# Learned estimates of DFT results for known or invented materials (not first-principles results)

1. TaRu (101) [P4/mmm] on a Gd2BiO2 (103) [I4/mmm] substrate: ML-r2SCAN+rVV10 (remark: this method failed a lab check) ideal work of separation (W_sep) 2.30 J/m²